formula & symmetry & case & functional & remark & result \\
\hline
Rb$_4$Nb$_9$O$_{16}$ & No. 8 & - & ML-r2SCAN & - & bulk modulus 130 GPa \\
Zn$_2$ReAu & No. 123 & - & ML-r2SCAN & - & shear modulus 66 GPa \\
iron-cobalt-boron-phosphorus metallic glass (58 at.% Fe, 10 at.% Co, 8 at.% B and 24 at.% P) & - & - & ML-r2SCAN & a learned potential made the glass; the modulus is about 15% above a fully relaxed glass's & Young's modulus 157 GPa \\
K$_4$TlY$_3$O$_8$ & No. 1 & - & ML-r2SCAN & - & mean electron effective mass 0.7 electron masses \\
amorphous La58Sr25Y17 oxynitride with 33% N & - & - & ML-r2SCAN & a learned potential made the glass & formation energy -2.3 eV/atom \\
Fe$_5$SiB$_2$ & No. 140 & Fe vacancy migration, path: the easiest & ML-r2SCAN on a learned potential's paths & - & migration barrier 1.7 eV \\
CaLaMnSbO$_6$ & No. 7 & - & ML-r2SCAN+U & - & hole mass 5 m_e \\
amorphous Ge30Te52Se18 & - & - & ML-HSE06 & a learned potential made the glass & estimated gap without tail states 1.4 eV \\
K$_3$CeU$_2$O$_9$ & No. 156 & - & ML-r2SCAN+U & - & formation energy -3.1 eV per atom \\
TiRhSe$_2$S$_2$O$_{14}$ & No. 2 & - & ML-r2SCAN+rVV10 & - & shear modulus 27 GPa \\
SnS & Pnma & Sb on Sn's site & ML-HSE06 & further charges may be stable & transition level above valence band (+1/0) 1.2 eV \\
AlAsSb (43.75% Sb)–GaAsSb (18.75% Sb) heterointerface, coherently strained to (110)-oriented In$_{0.8125}$Al$_{0.1875}$P & - & - & ML-HSE06 with spin–orbit coupling & this method failed a lab check & electron barrier from the first layer into the second -0.4 eV \\
wurtz-stannite Cu$_2$CdSnS$_4$ (2 1 0) & - & - & an ML model of the study of adsorption in HSE06 (starting from r2SCAN's structures) & - & adsorption energy of S by HSE06 0.8 eV \\
Ge$_3$H$_{14}$CN$_{10}$O$_8$ & No. 2 & - & ML-r2SCAN+rVV10 & - & mean electron effective mass 0.8 electron masses \\
HfRh contact to BAs(110) & - & - & ML-r2SCAN with HSE06 band edges & this method failed a lab check & electron barrier 1.5 eV \\
C$_7$H$_9$NOS & No. 14 & - & ML-HSE06 & without LO-TO splitting & highest zone-center phonon frequency 3247 cm⁻¹ \\
SrMn$_2$Te$_3$ & No. 164 & - & ML-r2SCAN+rVV10 & - & hole mass 0.4 m_e \\
C$_2$H$_6$N$_4$O$_4$PK & No. 1 & - & ML-r2SCAN+rVV10 & - & shear modulus 12 GPa \\
ML PdSe$_2$/NbSe$_2$ interface & - & - & ML-r2SCAN+rVV10 with HSE06 band edges & this method failed a lab check & electron barrier 1.7 eV \\
a-HfSiO$_4$ covered by crystalline Re & - & - & ML-r2SCAN & a learned potential made the glass & unrelaxed work of separation 1.2 J/m² \\
amorphous Al-doped WO$_3$ (13 cation % Al) & - & - & ML-r2SCAN with HSE06's shift & a learned potential made the glass; this method failed a lab check & estimated Tauc gap 4.1 eV \\
Hg$_{0.25}$Cd$_{0.75}$Se$_{0.0625}$Te$_{0.9375}$–MgSeTe (75% Te) heterointerface, coherently strained to (001)-oriented Hg$_{0.3125}$Mg$_{0.6875}$Te & - & - & ML-HSE06 with spin–orbit coupling & this method failed a lab check & electron barrier from the first layer into the second 1.2 eV \\
ZnMo$_8$O$_{10}$ (1 1 0) & No. 109 & - & ML-r2SCAN & - & work function 4.0 eV \\
RbErO$_2$(0001) [R-3m] covered by MgSiAs$_2$(110) [I-42d] & - & - & ML-r2SCAN+rVV10 with HSE06 band edges & 4f levels left out & valence offset (film less substrate) -0.6 eV \\